ML-r²SCAN+rVV10 predicts that the (132) surface of BaSr2YP3 in Cmce has an ionization potential of 3.1 eV. ML-r2SCAN gives the (100) surface of LaFe2SnO6 in C2/m an ionization potential of 3.4 eV. ML-r²SCAN+rVV10 predicts that a (110)-oriented surface of tetragonal MgIn₂Se₄ in I4̄ has an ionization potential of 6.1 eV. ML-r2SCAN gives a (101)-oriented surface of orthorhombic LaCuS₂ in Pnma an ionization potential of 4.9 eV. ML-r2SCAN predicts that a (010)-oriented surface of orthorhombic Be₂Al₂O₅ in Imm2 has an ionization potential of 6.9 eV. ML-r²SCAN+rVV10 predicts that a (130)-oriented surface of orthorhombic KIr₂CuSe₄ in Cmc2₁ has an ionization potential of 4.3 eV. ML-r²SCAN+rVV10 gives a (133̄)-oriented surface of triclinic TlBi₃S₂Cl₆ in P1̄ an ionization potential of 6.7 eV. ML-r²SCAN+rVV10 predicts that the (010) surface of Li2HgSiTe4 in Pmn21 has an ionization potential of 5.3 eV. ML-r2SCAN gives a (421̄)-oriented surface of monoclinic Gd₂MoO₆ an ionization potential of 6.2 eV. ML-r2SCAN gives a (111)-oriented surface of monoclinic Ca₃MoO₆ in P2₁/c an ionization potential of 5.6 eV. ML-r2SCAN predicts that a (110)-oriented surface of tetragonal Rb₂LiZn₂F₇ in I4/mmm has an ionization potential of 7.2 eV. ML-r2SCAN predicts that a (111̄)-oriented surface of monoclinic SrMg₁₂Zn₂₃O₃₆ in Cm has an ionization potential of 5.5 eV.